A fitted model's guesses for materials that may not exist

* amorphous Te47Ge29Se24: ML-DFT (r2SCAN) (remark: a learned potential made the glass) total dielectric constant (electronic + ionic) 19.0
* largely disordered CaPt on top of amorphous hafnium oxide, with 4.5 interfacial O atoms per nm²: ML-DFT (r2SCAN) (remark: a learned potential made the glass) W_sep (unrelaxed) 3.43 J m-2
* Be₂Ba (No. 227), (110) face: ML-DFT (r2SCAN) γ_surf 0.39 J m-2
* tin(100)/lanthanum scandate (001) (orthorhombic perovskite type) interface: ML-r²SCAN+rVV10 (remark: this method failed a lab check) ideal work of separation (W_sep) 0.82 J m-2
* Ba0.5Ca0.5GeO3/SrTiO3 on SrSn0.5Ti0.5O3(001): an ML model of a dielectric-dependent hybrid+SOC (remark: this method failed a lab check) valence band offset ΔEv (positive if lower in SrTiO₃) -0.24 eV
* Li₂WS₄ in bilayer form: ML-r²SCAN+rVV10 (remark: this method failed a lab check) interfacial work of separation 0.179 J m-2
* amorphous tantalum titanium niobium oxide (Ti/(Ta+Ti+Nb) = 0.34, Nb/(Ta+Ti+Nb) = 0.13): ML-r²SCAN with HSE06's shift (remark: a learned potential made the glass; this method failed a lab check) estimated optical band gap (Tauc) 4.26 eV
* Ti2SiPo2O10 (P4122): ML-r²SCANh total (electronic + ionic) dielectric constant 40.5
* amorphous PTaO₄ in contact with monolayer molybdenum diselenide: ML-r²SCAN with hybrid band edges (remark: a learned potential made the glass; this method failed a lab check) conduction band offset (PTaO₄ relative to MoSe₂) 0.76 eV
* Ni₄B₃ on a silicon(111) substrate: ML-DFT (r2SCAN) specific interfacial energy 0.48 J m-2
* scandium monosilicide on an aluminum arsenide (110) substrate: ML-DFT (r2SCAN) specific interfacial energy 0.06 J m-2
* Sn₂HfO₆ (No. 1), neutral vacancy on the O sublattice (VO), O-rich conditions: ML-DFT (r2SCAN) formation energy E_f 4.25 eV
* rhombohedral barium hexafluorotitanate (101̄0) covered by cubic TmNiSb(110): ML-r²SCAN+rVV10 (remark: this method failed a lab check) separation work 0.79 J m-2
* amorphous Si-Ti-O (cation ratio Si:Ti = 92:8): ML-r²SCAN+rVV10 (remark: a learned potential made the glass) elastic modulus (E) 64 GPa
* LaRh4Zn4 (I4/mmm): ML-DFT (r2SCAN) estimated bandgap 0.00 eV
* amorphous SiTaTiON (25.1 at.% Si, 5.9 at.% Ta, 3.8 at.% Ti, 50.2 at.% O and 15 at.% N): ML-hybrid DFT (HSE06) (remark: a learned potential made the glass) estimated band gap including tail states 3.30 eV
* zirconium(IV) nitride (No. 220), Li interstitial (Liᵢ): ML-hybrid DFT (HSE06) (remark: further charges may be stable) (+1/0) CTL above the VBM 1.60 eV
* CuGdBaSe₃ (No. 63), (113) face: ML-r²SCAN+rVV10 γ_surf 0.66 J m-2
* Mo₂La₅O₁₂ (No. 12): ML-r²SCAN and HSE06 total (electronic + ionic) dielectric constant 19.4
* Bi₂Pb₂Te₄S (No. 164): ML-r²SCAN+rVV10 compression modulus 35.2 GPa
* CoYCsS₃ (No. 63): ML-r²SCAN+rVV10 shear modulus 21.4 GPa
* amorphous Bi69Al19Cu12 oxide: ML-r²SCAN+rVV10 (remark: a learned potential made the glass) per-atom formation energy -1.63 eV/atom
* amorphous Sb31Ge12S40Te17: ML-r²SCAN with HSE06's shift (remark: a learned potential made the glass; this method failed a lab check) estimated optical band gap (Tauc) 1.09 eV
* Eu₂Mo₃O₁₂ (No. 14), (010) face, from the bulk band edges: ML-hybrid DFT (HSE06) valence band maximum below the vacuum level 9.27 eV
* cubic magnesium peroxide, O self-interstitial (Oᵢ): ML-r²SCAN with HSE06 band edges (remark: further charges may be stable) (+1/0) CTL above the VBM 0.98 eV
* Al₁₀Co₂Y (No. 63): ML-DFT (r2SCAN) ΔEf -0.38 eV/atom
* Ni₂₁In₇AlLa₆ (No. 160), (112̄0) face: ML-RPBE C adsorption energy (RPBE) 1.99 eV
* In₅Si₂Au₄ (No. 47): ML-r²SCAN, from the Fermi surface direction-averaged plasma frequency 5.40 eV
* cubic lanthanum aluminate (100) with a hexagonal scandium diboride (112̄0) overlayer, fit 2: ML-r²SCAN+rVV10 with HSE06 band edges (remark: this method failed a lab check) electron Schottky barrier 0.91 eV
* double perovskite CaBa₂TeO₆, C substituting for O (CO), under the most favorable growth conditions for the defect: ML-r²SCAN with HSE06 band edges (remark: further charges may be stable) defect formation energy E^f for a mid-gap Fermi level 6.28 eV
* antimony(0001)/Ti-terminated Ti₂GaC(0001) (211 MAX type) interface: ML-r²SCAN+rVV10 (remark: this method failed a lab check) ideal work of separation (W_sep) 2.19 J m-2
* Ti₃Pd₅ on an aluminum nitride (101̄0) substrate: ML-DFT (r2SCAN) specific interfacial energy 1.77 J m-2